{"formula": "Ni3SO6", "sg": "P21/c", "xc": "ML-DFT (r2SCAN)", "estimated least direct gap slope with log volume [eV]": -1.77}
{"formula": "loellingite FeAs2(101)/rhombohedral MoS2(0001) stack", "xc": "ML-r2SCAN+rVV10 with HSE06 band edges", "conduction offset (film less substrate) [eV]": 0.18}
{"formula": "rhombohedral Mn6NbO12", "sg": "R-3", "case": "at 300 K", "xc": "ML-r2SCAN+U", "frequency below which heat is carried (50%) [cm-1]": 65.8}
{"formula": "monoclinic SrZnSi2O6", "sg": "C2/c", "case": "(11-1) face", "xc": "ML-DFT (r2SCAN)", "estimated gap at face [eV]": 4.19}
{"formula": "CuAu(101)/AlF3(11−20)", "xc": "ML-r2SCAN+rVV10", "remark": "this method failed a lab check", "work of adhesion (at most twice the metal's surface energy) [J/m²]": 0.276}
{"formula": "tetragonal Ta16AlV4AuC16", "sg": "P-42m", "xc": "ML-DFT (r2SCAN)", "remark": "probably metallic, and in good metals electrons carry most of the heat", "minimum lattice thermal conductivity [W/(m K)]": 1.42}
{"formula": "NiCO3", "sg": "R3c", "xc": "ML-r2SCAN+U", "magnon bandwidth [meV]": 15.6}
{"formula": "CaPd2Si2", "sg": "I4/mmm", "xc": "ML-DFT (r2SCAN)", "zero point energy [meV/atom]": 36.7}
{"formula": "monoclinic C6H6MnN4S2", "sg": "P21/c", "xc": "ML-r2SCAN+rVV10 shifted to the HSE06 gap", "estimated onset above band gap [eV]": 0.061}
{"formula": "CsRb2AgS2", "sg": "Pnnm", "case": "(101) surface, from the bulk band edges", "xc": "ML-hybrid DFT (HSE06)", "electron affinity [eV]": 0.47}
{"formula": "monoclinic K2AuGa8", "sg": "C2/m", "xc": "ML-DFT (r2SCAN)", "resistivity times mean free path along worst axis [×10⁻¹⁶ Ω m²]": 64}
{"formula": "tetragonal Bi2PtO4", "sg": "P4/ncc", "xc": "ML-DFT (r2SCAN)", "permittivity at 633 nm (ε2)": 1.8}
{"formula": "V2WCr", "sg": "Fm-3m", "xc": "ML-DFT (r2SCAN)", "size of the spin polarisation at Fermi level [%]": 16.4}
{"formula": "monoclinic Sr3PbP12B32", "sg": "Cm", "xc": "ML-r2SCAN+U", "Young's modulus [GPa]": 278}
{"formula": "tetragonal Zr6Sn2O", "sg": "P4/mnc", "xc": "ML-DFT (r2SCAN)", "interband ε2 (5 eV)": 9.0}
{"formula": "Pnma SrCaSn(001) on P-3m1 SrMg2As2(0001)", "xc": "ML-r2SCAN+rVV10 with HSE06 band edges", "conduction offset (film less substrate) [eV]": -0.05}